Surrogate-model predictions

At the surrogate HSE06 level, the Cr–vacancy complex (Crᵢ–V_{O}) in alpha-aluminum oxide [R-3c] shows a pair binding energy (V_{O}⁰ + Crᵢ⁻¹ -> (V_{O}–Crᵢ)⁻¹, > 0 is attractive) of 2.26 eV. According to estimated HSE06, the Hf–B complex (Hf_{Si}–B_{C}) in 4H-silicon carbide has a pair binding energy (B_{C}⁰ + Hf_{Si}⁰ -> (B_{C}–Hf_{Si})⁰, > 0 is attractive) of 0.37 eV. At the ML-estimated HSE06 level, the Re–Mg complex (Re_{Hf}–Mg_{Hf}) in m-hafnia shows a pair binding energy (Mg_{Hf}⁰ + Re_{Hf}⁺³ -> (Mg_{Hf}–Re_{Hf})⁺³, > 0 is attractive) of 0.27 eV. According to ML-predicted HSE06, the K–Fe complex (Kᵢ–Feᵢ) in 2H-aluminum nitride has a pair binding energy (Feᵢ⁺² + Kᵢ⁺¹ -> (Feᵢ–Kᵢ)⁺³, > 0 is attractive) of -0.82 eV. According to estimated HSE06, La on Zr's site next to S on O's site in HfZrO4 [Pc] (an ordered alloy) (remark: shallow levels aren't counted) has a (+1/-1) thermodynamic transition level above the valence band edge of 2.32 eV. According to estimated r2SCAN, diffusion of interstitial B in monoclinic zirconium dioxide (-1 charge state) has a migration barrier of 1.57 eV. At the ML-predicted HSE06 level, the Sn–Ca complex (Sn_{Ga}–Ca_{Zn}) in IGZO [P2/m] (atomically ordered alloy) shows a pair binding energy (Ca_{Zn}⁰ + Sn_{Ga}⁺¹ -> (Ca_{Zn}–Sn_{Ga})⁺¹, > 0 is attractive) of 0.02 eV. According to surrogate r2SCAN, V_{Si}-mediated La_{Si} diffusion in diamond-cubic silicon (neutral) has a migration barrier of 2.49 eV. At the surrogate HSE06 level, Fe on Si's site next to Mg on Si's site in α-quartz SiO2 [P3221] (remark: shallow levels aren't counted) shows a (+1/0) thermodynamic transition level above the valence band edge of 0.79 eV. According to surrogate HSE06, the Mn–Cl complex (Mn_{Ga}–Cl_{N}) in α-gallium nitride has a pair binding energy (neutral defects, > 0 is attractive) of 2.79 eV.